Predictions of a model fitted to DFT for known or invented materials (not calculations)

an ML model of a dielectric-dependent hybrid+SOC gives the YLuO3/CaZr0.5Sn0.5O3 heterojunction grown on PbZr0.75Ti0.25O3(001) (remark: this method failed a lab check) an electron barrier from the first layer into the second of -0.98 eV.
an ML model of a dielectric-dependent hybrid+SOC gives the KTa0.5Sb0.5O3/BiScO3 heterojunction grown on SrTiO3(001) (remark: this method failed a lab check) an electron barrier from the first layer into the second of -0.45 eV.
an ML model of a dielectric-dependent hybrid+SOC gives the Ba0.5Ca0.5Hf0.25Sn0.75O3/PbZr0.75Hf0.25O3 heterojunction grown on SrTiO3(001) (remark: this method failed a lab check) an electron barrier from the first layer into the second of -0.85 eV.
an ML model of a dielectric-dependent hybrid+SOC gives the La0.5Y0.5LuO3/La0.5Bi0.5In0.5Lu0.5O3 heterojunction grown on PbZrO3(001) (remark: this method failed a lab check) an electron barrier from the first layer into the second of -2.03 eV.
an ML model of a dielectric-dependent hybrid+SOC gives the β-AlGaO3/β-Al0.75Ga1.25O3 heterojunction grown on β-Al1.25Ga0.75O3(001) (remark: this method failed a lab check) an electron barrier from the first layer into the second of -0.30 eV.
an ML model of a dielectric-dependent hybrid+SOC gives the β-Al0.25Ga1.75O3/β-Ga2O3 heterojunction grown on β-Al0.25In0.25Ga1.5O3(010) (remark: this method failed a lab check) an electron barrier from the first layer into the second of -0.23 eV.
an ML model of a dielectric-dependent hybrid+SOC gives the SrZr0.25Ge0.75O3/La0.5Bi0.5ScO3 heterojunction grown on Ba0.5Sr0.5TiO3(001) (remark: this method failed a lab check) an electron barrier from the first layer into the second of 0.27 eV.
an ML model of a dielectric-dependent hybrid+SOC predicts that the CaHf0.25Ti0.75O3/SrTiO3 heterojunction grown on SrTiO3(001) (remark: this method failed a lab check) has an electron barrier from the first layer into the second of -0.27 eV.
an ML model of a dielectric-dependent hybrid+SOC gives LaAl0.75Ga0.25O3/KTaO3 on KNbO3(001) (remark: this method failed a lab check) an electron barrier from the first layer into the second of -1.91 eV.
an ML model of a dielectric-dependent hybrid+SOC predicts that the PbZr0.75Ti0.25O3/KTa0.25Nb0.75O3 heterojunction grown on BaZrO3(001) (remark: this method failed a lab check) has an electron barrier from the first layer into the second of -1.04 eV.
an ML model of a dielectric-dependent hybrid+SOC predicts that the K0.5Ag0.5NbO3/Y0.5Bi0.5Al0.25Sc0.75O3 heterojunction grown on NdScO3(001) (remark: this method failed a lab check) has an electron barrier from the first layer into the second of 1.90 eV.
an ML model of a dielectric-dependent hybrid+SOC gives the KNbO3/CaHf0.25Ti0.75O3 heterojunction grown on SrZrO3(001) (remark: this method failed a lab check) an electron barrier from the first layer into the second of 0.75 eV.
an ML model of a dielectric-dependent hybrid+SOC gives the La0.5Y0.5Ga0.25Sc0.75O3/CaTiO3 heterojunction grown on KTa0.5Nb0.5O3(001) (remark: this method failed a lab check) an electron barrier from the first layer into the second of -2.64 eV.
an ML model of a dielectric-dependent hybrid+SOC gives the K0.5Na0.5Ta0.5Sb0.5O3/KNbO3 heterojunction grown on BaHf0.75Ge0.25O3(001) (remark: this method failed a lab check) an electron barrier from the first layer into the second of -1.29 eV.
an ML model of a dielectric-dependent hybrid+SOC predicts that KTa0.25Nb0.75O3/CaSn0.25Ti0.75O3 on LaAlO3(001) (remark: this method failed a lab check) has an electron barrier from the first layer into the second of 1.07 eV.
an ML model of a dielectric-dependent hybrid+SOC gives the Y0.5Bi0.5Ga0.25Lu0.75O3/KTa0.75Sb0.25O3 heterojunction grown on SrZrO3(001) (remark: this method failed a lab check) an electron barrier from the first layer into the second of -1.28 eV.
an ML model of a dielectric-dependent hybrid+SOC gives the La0.5Y0.5ScO3/SrZr0.25Sn0.75O3 heterojunction grown on SrSn0.5Ti0.5O3(001) (remark: this method failed a lab check) an electron barrier from the first layer into the second of -1.42 eV.
an ML model of a dielectric-dependent hybrid+SOC gives the KNbO3/PbHfO3 heterojunction grown on La0.5Bi0.5Al0.25In0.75O3(001) (remark: this method failed a lab check) an electron barrier from the first layer into the second of 1.16 eV.
an ML model of a dielectric-dependent hybrid+SOC gives BaHf0.5Ti0.5O3/SrZr0.25Ti0.75O3 on K0.5Ag0.5TaO3(001) (remark: this method failed a lab check) an electron barrier from the first layer into the second of -0.52 eV.
an ML model of a dielectric-dependent hybrid+SOC gives LaScO3/KNb0.5Sb0.5O3 on YGa0.25Lu0.75O3(001) (remark: this method failed a lab check) an electron barrier from the first layer into the second of -2.06 eV.
an ML model of a dielectric-dependent hybrid+SOC predicts that the La0.5Y0.5ScO3/KTaO3 heterojunction grown on NdGaO3(001) (remark: this method failed a lab check) has an electron barrier from the first layer into the second of -2.77 eV.
an ML model of a dielectric-dependent hybrid+SOC gives the β-AlGaO3/β-In0.25Ga1.75O3 heterojunction grown on β-Al1.25In0.25Ga0.5O3(−201) (remark: this method failed a lab check) an electron barrier from the first layer into the second of -0.93 eV.
an ML model of a dielectric-dependent hybrid+SOC gives the Sr0.5Pb0.5TiO3/NaSbO3 heterojunction grown on BiScO3(001) (remark: this method failed a lab check) an electron barrier from the first layer into the second of -1.41 eV.
an ML model of a dielectric-dependent hybrid+SOC gives the β-Al0.25In0.25Ga1.5O3/β-Al1.5Ga0.5O3 heterojunction grown on β-Al1.25Ga0.75O3(010) (remark: this method failed a lab check) an electron barrier from the first layer into the second of 1.66 eV.
an ML model of a dielectric-dependent hybrid+SOC gives the β-Y1.5Sc0.5O3/β-Ga2O3 heterojunction grown on β-Al2O3(010) (remark: this method failed a lab check) an electron barrier from the first layer into the second of -2.15 eV.
an ML model of a dielectric-dependent hybrid+SOC gives the LaScO3/YGa0.25Lu0.75O3 heterojunction grown on KNbO3(001) (remark: this method failed a lab check) an electron barrier from the first layer into the second of 0.04 eV.
an ML model of a dielectric-dependent hybrid+SOC predicts that the BiAlO3/CaSn0.5Ge0.5O3 heterojunction grown on KTaO3(001) (remark: this method failed a lab check) has an electron barrier from the first layer into the second of 0.52 eV.
an ML model of a dielectric-dependent hybrid+SOC predicts that the β-Al0.75Ga1.25O3/β-Al1.5In0.5O3 heterojunction grown on β-Al0.75In0.5Ga0.75O3(010) (remark: this method failed a lab check) has an electron barrier from the first layer into the second of 0.11 eV.
an ML model of a dielectric-dependent hybrid+SOC predicts that the YInO3/KTa0.75Nb0.25O3 heterojunction grown on La0.5Bi0.5ScO3(001) (remark: this method failed a lab check) has an electron barrier from the first layer into the second of -1.46 eV.
an ML model of a dielectric-dependent hybrid+SOC gives the SrZr0.75Hf0.25O3/YIn0.5Lu0.5O3 heterojunction grown on Ca0.5Pb0.5HfO3(001) (remark: this method failed a lab check) an electron barrier from the first layer into the second of 0.48 eV.
an ML model of a dielectric-dependent hybrid+SOC gives the Ca0.5Pb0.5SnO3/CaZrO3 heterojunction grown on BiScO3(001) (remark: this method failed a lab check) an electron barrier from the first layer into the second of 1.63 eV.
an ML model of a dielectric-dependent hybrid+SOC gives the Ba0.5Sr0.5ZrO3/SrHfO3 heterojunction grown on YInO3(001) (remark: this method failed a lab check) an electron barrier from the first layer into the second of 0.83 eV.